amorphous Ta56Zr31Y13 oxide by ML-r2SCAN with HSE06's shift (remark: a learned potential made the glass; this method failed a lab check) -> estimated Tauc-plot optical bandgap 4.8 eV
a-Ge6Si42Te52 by ML-r2SCAN with HSE06's shift (remark: a learned potential made the glass; this method failed a lab check) -> estimated Tauc-plot optical bandgap 1.1 eV
a-SiAlOxNy (Si:Al = 77:23, O:N = 51:49) by ML-r2SCAN with HSE06's shift (remark: a learned potential made the glass; this method failed a lab check) -> estimated Tauc-plot optical bandgap 5.2 eV
amorphous Al70La30 oxynitride with 50% N by ML-r2SCAN with HSE06's shift (remark: a learned potential made the glass; this method failed a lab check) -> estimated Tauc-plot optical bandgap 3.8 eV
a-Ti0.49Ta0.47Nb0.04O2.255 by ML-r2SCAN with HSE06's shift (remark: a learned potential made the glass; this method failed a lab check) -> estimated Tauc-plot optical bandgap 4.2 eV
a-Ge30Sb18Se39Ti13 by ML-r2SCAN with HSE06's shift (remark: a learned potential made the glass; this method failed a lab check) -> estimated Tauc-plot optical bandgap 0.9 eV
a-Hf0.75Al0.17Zr0.08O1.915 by ML-r2SCAN with HSE06's shift (remark: a learned potential made the glass; this method failed a lab check) -> estimated Tauc-plot optical bandgap 5.5 eV
amorphous Si45Ge6Se49 by ML-r2SCAN with HSE06's shift (remark: a learned potential made the glass; this method failed a lab check) -> estimated Tauc-plot optical bandgap 1.8 eV
a-Ge59S19Se22 by ML-r2SCAN with HSE06's shift (remark: a learned potential made the glass; this method failed a lab check) -> estimated Tauc-plot optical bandgap 0.6 eV
a-Ti0.51B0.49O1.755 by ML-r2SCAN with HSE06's shift (remark: a learned potential made the glass; this method failed a lab check) -> estimated Tauc-plot optical bandgap 4.2 eV
amorphous Mg57Ta43 oxide by ML-r2SCAN with HSE06's shift (remark: a learned potential made the glass; this method failed a lab check) -> estimated Tauc-plot optical bandgap 5.0 eV
a-Ti0.76Ta0.16Zr0.08O2.08 by ML-r2SCAN with HSE06's shift (remark: a learned potential made the glass; this method failed a lab check) -> estimated Tauc-plot optical bandgap 4.1 eV
a-Sb38Se21Si41 by ML-r2SCAN with HSE06's shift (remark: a learned potential made the glass; this method failed a lab check) -> estimated Tauc-plot optical bandgap 0.6 eV
a-Hf0.75Mg0.19Te0.06O1.81 by ML-r2SCAN with HSE06's shift (remark: a learned potential made the glass; this method failed a lab check) -> estimated Tauc-plot optical bandgap 4.9 eV
amorphous Bi63Si32Au5 oxide by ML-r2SCAN with HSE06's shift (remark: a learned potential made the glass; this method failed a lab check) -> estimated Tauc-plot optical bandgap 3.6 eV
a-Ga29La38Se33 by ML-r2SCAN with HSE06's shift (remark: a learned potential made the glass; this method failed a lab check) -> estimated Tauc-plot optical bandgap 2.1 eV